- YMgTh₂N [P4/mmm, tetragonal]: ML-r²SCAN shear modulus 48.4 GPa
- ordered Mg₀.₅Zn₀.₅As₂ [F222, orthorhombic], native As interstitial, in the growth that favours it most: ML-r²SCAN with HSE06 band edges (remark: further charges may be stable) formation energy with Fermi level in mid gap 2.02 eV
- interface of PbTiO₃ with BaₓSr₁₋ₓZrO₃ (x = 0.5), (001) orientation, at the in-plane lattice constant of BaSnO₃: an ML model of a dielectric-dependent hybrid + spin-orbit coupling (remark: this method failed a lab check) electron barrier from the first layer into the second 1.85 eV
- film of Hf₀.₆Al₀.₄O₁.₈ on ML WSe₂: ML-r²SCAN with hybrid band edges, after melting in r²SCAN (remark: this method failed a lab check) electron barrier 1.58 eV
- SnPt₂S₆ [C2/m, monoclinic], H interstitial defect: ML-r²SCAN+rVV10 with HSE06 band edges (remark: further charges may be stable) transition level above valence band (0/-1) 1.69 eV
- (111)-oriented Al₂Ru surface [Fddd, orthorhombic], from the bulk band edges: ML-HSE06 ionization potential 3.82 eV
- (013)-oriented orthorhombic CoYO₃ surface: ML-r²SCAN+rVV10 surface energy 2.14 J/m²
- Mo₂GdLiO₈ [P2/c, monoclinic]: ML-r²SCAN (remark: without LO-TO splitting) highest zone-center phonon frequency 918 cm⁻¹